1L PtTe2/As (0001) by ML-r2SCAN+rVV10 -> unrelaxed work of separation 0.30 J/m²
1L HfSe2/WSi2 (110) by ML-r2SCAN+rVV10 -> unrelaxed work of separation 0.77 J/m²
monolayer HfS2 on As(01-12) by ML-r2SCAN+rVV10 -> unrelaxed work of separation 0.34 J/m²
1L α-In2Se3 (tetrahedral In down)/PdTe2 by ML-r2SCAN+rVV10 -> unrelaxed work of separation 0.28 J/m²
monolayer TiS3 on Ti3C2Cl2 by ML-r2SCAN+rVV10 -> unrelaxed work of separation 0.28 J/m²
1L ZrS2/Bi (0001) by ML-r2SCAN+rVV10 -> unrelaxed work of separation 0.35 J/m²
1L HfSe2/HfSiS by ML-r2SCAN+rVV10 -> unrelaxed work of separation 0.27 J/m²
1L PtS2/Al (111) by ML-r2SCAN+rVV10 -> unrelaxed work of separation 0.77 J/m²
1L ZrSe2/Rh (111) by ML-r2SCAN+rVV10 -> unrelaxed work of separation 1.57 J/m²
monolayer MoS2 on RhTe2 by ML-r2SCAN+rVV10 -> unrelaxed work of separation 0.31 J/m²
monolayer MoSe2 on Ag(110) by ML-r2SCAN+rVV10 -> unrelaxed work of separation 0.77 J/m²
1L GaSe/HfSiS by ML-r2SCAN+rVV10 -> unrelaxed work of separation 0.27 J/m²
1L h-BN/Ru (10-10) by ML-r2SCAN+rVV10 -> unrelaxed work of separation 0.74 J/m²
1L WSe2/Ti (11-20) by ML-r2SCAN+rVV10 -> unrelaxed work of separation 1.73 J/m²
1L GaS/Fe (100) by ML-r2SCAN+rVV10 -> unrelaxed work of separation 1.95 J/m²
1L GeSe/Bi (0001) by ML-r2SCAN+rVV10 -> unrelaxed work of separation 0.40 J/m²
1L PtTe2/Zn (10-10) by ML-r2SCAN+rVV10 -> unrelaxed work of separation 0.53 J/m²
monolayer WS2 on NiSi2(110) by ML-r2SCAN+rVV10 -> unrelaxed work of separation 0.36 J/m²
1L SnS/VN (100) by ML-r2SCAN+rVV10 -> unrelaxed work of separation 0.66 J/m²
1L WSe2/In (101) by ML-r2SCAN+rVV10 -> unrelaxed work of separation 0.39 J/m²
1L Bi2Te3/TiTe2 by ML-r2SCAN+rVV10 -> unrelaxed work of separation 0.25 J/m²
1L PbI2/Cd (10-10) by ML-r2SCAN+rVV10 -> unrelaxed work of separation 0.25 J/m²
1L MoSi2N4/TiN (100) by ML-r2SCAN+rVV10 -> unrelaxed work of separation 0.53 J/m²
1L ZrSe2/Pt3Sn (111) by ML-r2SCAN+rVV10 -> unrelaxed work of separation 0.99 J/m²
1L GeS/Co (0001) by ML-r2SCAN+rVV10 -> unrelaxed work of separation 2.47 J/m²
1L SnS/Mg (0001) by ML-r2SCAN+rVV10 -> unrelaxed work of separation 0.54 J/m²
1L HfSe2/Os (0001) by ML-r2SCAN+rVV10 -> unrelaxed work of separation 1.22 J/m²
monolayer SnS2 on VSe2 by ML-r2SCAN+rVV10 -> unrelaxed work of separation 0.24 J/m²
monolayer phosphorene on Ni(100) by ML-r2SCAN+rVV10 -> unrelaxed work of separation 4.22 J/m²
1L WSSe (S side down)/Ti2CCl2 by ML-r2SCAN+rVV10 -> unrelaxed work of separation 0.29 J/m²
1L α-In2Se3 (tetrahedral In down)/Al (111) by ML-r2SCAN+rVV10 -> unrelaxed work of separation 0.32 J/m²
1L ZrS3/NbC (100) by ML-r2SCAN+rVV10 -> unrelaxed work of separation 0.73 J/m²